Estimated by a model fitted to DFT

{"compound": "Cu2O", "space_group": "Pn-3m", "system": "migration of interstitial N, cuprite, charge +1", "method": "ML-predicted r2SCAN", "kinetic barrier to long-range diffusion [eV]": 1.05}
{"compound": "AlN", "space_group": "P63mc", "system": "Si migration by the interstitial mechanism, wurtzite, charge +2", "method": "ML-estimated HSE06", "migration barrier [eV]": 1.14}
{"compound": "CdTe", "space_group": "F-43m", "system": "interstitial Mo diffusion, zinc-blende, charge +2", "method": "ML-predicted r2SCAN", "migration barrier [eV]": 0.85}
{"compound": "CaF2", "system": "Mo in interstitial configuration carrying total charge 0, fluorite-type", "method": "ML-estimated r2SCAN", "long-range migration barrier [eV]": 1.49}
{"compound": "ZrO2", "space_group": "P42/nmc", "system": "migration of interstitial Cr, tetragonal, charge +4", "method": "ML-r2SCAN", "migration energy [eV]": 2.09}
{"compound": "HfO2", "space_group": "P21/c", "system": "vanadium migration by the interstitial mechanism, monoclinic, charge +5", "method": "estimated r²SCAN", "migration barrier [eV]": 2.16}
{"compound": "TiO2", "space_group": "P42/mnm", "system": "migration of interstitial W, rutile, charge +2", "method": "ML-estimated r2SCAN", "diffusion barrier [eV]": 1.77}
{"compound": "3C-SiC", "system": "Cd on the Si site paired with a Si vacancy carrying total charge -4", "method": "ML-predicted r2SCAN", "energy barrier for diffusion (excluding formation) [eV]": 4.07}
{"compound": "GaP", "system": "diffusing Mn interstitials with charge +1, zinc-blende", "method": "surrogate HSE06", "activation energy for migration [eV]": 0.58}
{"compound": "Si3N4", "space_group": "P63/m", "system": "Ti migration by the interstitial mechanism, β-phase, charge +1", "method": "ML-r2SCAN", "kinetic barrier to long-range diffusion [eV]": 0.86}
{"compound": "ZrN", "system": "vacancy-mediated Ge_N (V_N partner), rock-salt", "method": "ML-r2SCAN", "migration enthalpy [eV]": 3.84}
{"compound": "GeO2", "space_group": "P42/mnm", "system": "interstitial In atom with charge +1, rutile", "method": "estimated HSE06", "hopping barrier for long-range diffusion [eV]": 0.95}